A fitted model's guesses for real and hypothetical materials (not simulated directly).

an ML model of a dielectric-dependent hybrid + spin-orbit coupling run on PbTi0.75Zr0.25O3/PbTi0.25Zr0.75O3 heterojunction on a (001) SrZr0.25Sn0.75O3 substrate (remark: this method failed a lab check) finished: electron barrier from the first layer into the second = 0.73 eV
ML-r²SCAN+rVV10 run on C11Na11N5O7 [No. 2] finished: formation energy = -0.88 eV per atom
ML-r²SCAN with HSE06's shift run on amorphous Sn46Hf28Cu26 oxide (remark: a learned potential made the glass; this method failed a lab check) finished: estimated Tauc gap = 3.16 eV
ML-r2SCAN run on Zn3BeNp4Te2 [No. 215] finished: bulk modulus = 63 GPa
ML-HSE06 + spin-orbit coupling run on Al0.9375In0.0625N/Ga0.6875Al0.3125N heterojunction on a (0001) Al0.8125Ga0.1875N substrate (remark: this method failed a lab check) finished: hole barrier from the first layer into the second = -0.42 eV
ML-r²SCAN+rVV10 run on rhombohedral NdAlO3 (11-20) on top of hexagonal ZnS (10-10) [4H polytype] (remark: this method failed a lab check) finished: work of separation = 0.93 J/m²
ML-r²SCAN with HSE06's shift run on Ta0.55La0.31P0.14O2.19 glass (remark: a learned potential made the glass; this method failed a lab check) finished: estimated Tauc gap = 5.02 eV
ML-HSE06 run on Mn2P2O7(20-1) surface [No. 12], from the bulk band edges finished: ionization energy = 8.03 eV